Estimated by a model fitted to DFT

Q: What does ML-HSE06 give for the Sb_Al-V_Al pair in wurtzite AlN in P63mc?
A: The binding energy (positive if they attract) (Sb_Al(0) + v_Al(-3) → Sb_Al–v_Al(-3)) is 0.75 eV.

Q: What does ML-HSE06 give for the Be_Ga-Cr_i pair in hexagonal GaN?
A: The equilibrium binding energy at mid-gap is 2.16 eV.

Task: estimate the estimated HSE06 result for a single O interstitial and one Fe atom in an interstitial position side by side in diamond-cubic Ge in Fd-3m.
Answer: equilibrium binding energy at the valence band's top 0.41 eV

Q: What does ML-estimated HSE06 give for Pt on C's site next to interstitial K in 4H-SiC in P63mc?
A: The defect-pair binding energy for Pt_C(-2) + K_i(+1) → Pt_C–K_i(-1) is 1.41 eV.

Q: What does estimated HSE06 give for the Hf monovacancy as a nearest neighbour of the N_i defect in monoclinic HfO2?
A: The energy lowering upon pairing, v_Hf(-4) + N_i(+2) → v_Hf–N_i(-2) is 4.74 eV.

Q: What does ML-predicted HSE06 give for Cl on the O site paired with P replacing an O atom in wurtzite ZnO in P63mc?
A: The neutral binding energy is 1.54 eV.